Estimated by a model fitted to DFT

[estimated r²SCAN+rVV10] I-42m NiSi₃P₄(100) on C2/c YNbO₄(010): work of separation (WoS) = 0.43 J/m²
[estimated r²SCAN+rVV10] Fm-3m ScSb(100) on I4/mmm In(001): work of separation (WoS) = 0.85 J/m²
[estimated r²SCAN+rVV10] Pm-3m Ni₃Si(100) on Pnma Na₂S₅(001) (remark: this method failed a lab check: work of separation): work of separation (WoS) = 2.63 J/m²
[estimated r²SCAN+rVV10] Fmmm Cs2P3(001) on P2/c MgWO4(010): work of separation (WoS) = 0.25 J/m²
[estimated r²SCAN+rVV10] Pm-3m TiIr3(111) on Fd-3m LuIr2(111): work of separation (WoS) = 4.98 J/m²
[estimated r²SCAN+rVV10] Fm-3m Al(100) on I4/mmm Pt₂Si(112): work of separation (WoS) = 2.98 J/m²
[estimated r²SCAN+rVV10] R-3m YOF(0001) on C2/m MnPS3(001): work of separation (WoS) = 0.28 J/m²
[estimated r²SCAN+rVV10] Pa-3 RuSe₂(100) on P4mm PbTiO₃(210): work of separation (WoS) = 0.96 J/m²
[estimated r²SCAN+rVV10] Pm-3m PaIr₃(100) on P2₁3 PtAl(110): work of separation (WoS) = 3.98 J/m²
[estimated r²SCAN+rVV10] Fm-3m Co(110) on I4/mmm Y₂BiO₂(101): work of separation (WoS) = 1.65 J/m²
[estimated r²SCAN+rVV10] P-3m1 TiSe2(0001) on Pnnm Ti2Se(010): work of separation (WoS) = 1.68 J/m²
[estimated r²SCAN+rVV10] R-3m Bi(01-15) on R-3m YOF(01-12) (remark: this method failed a lab check: work of separation): work of separation (WoS) = 0.3 J/m²
[estimated r²SCAN+rVV10] R-3m NaYS₂(10-11) on Pnma GeSe(100): work of separation (WoS) = 0.36 J/m²
[estimated r²SCAN+rVV10] I4₁/amd Sn(101) on P6₃/mmc Ti₂AlN(0001): work of separation (WoS) = 3.33 J/m²
[estimated r²SCAN+rVV10] Fm-3m Cu(110) on Pnma ThS₂(001) (remark: this method failed a lab check: work of separation): work of separation (WoS) = 1.63 J/m²
[estimated r²SCAN+rVV10] P63/mcm Zr5Ge3(10-10) on Fm-3m ScSe(100): work of separation (WoS) = 1.91 J/m²
[estimated r²SCAN+rVV10] Pm-3m ScPt(110) on P2₁/m Nb₂Se₃(10-1): work of separation (WoS) = 1.37 J/m²
[estimated r²SCAN+rVV10] F-43m BeS(100) on Fm-3m NaF(100): work of separation (WoS) = 0.73 J/m²
[estimated r²SCAN+rVV10] Mg(0001) coating on WB(110) (remark: this method has passed no lab check, and failed one on pairs that react): interfacial cleavage energy = 2.45 J/m²
[estimated r²SCAN+rVV10] C2/m Ni3Sn4(001) on Fm-3m PbS(110) (remark: this method failed a lab check: work of separation): work of separation (WoS) = 1.07 J/m²
[estimated r²SCAN+rVV10] P-3m1 TiTe₂(0001) on P-3m1 AgScSe₂(0001) (remark: this method failed a lab check: work of separation): work of separation (WoS) = 0.74 J/m²
[estimated r²SCAN+rVV10] Pm-3m TiRe(100) on Pn-3m SiC2N4(100) (remark: this method failed a lab check: work of separation): work of separation (WoS) = 2.17 J/m²
[estimated r²SCAN+rVV10] Im-3m Fe(110) on F-43m TiNiSn(110) (remark: this method failed a lab check: work of separation): work of separation (WoS) = 4.35 J/m²
[estimated r²SCAN+rVV10] P6₃/mmc MoTe₂(0001) on P4/nmm BaZrN₂(001): work of separation (WoS) = 0.5 J/m²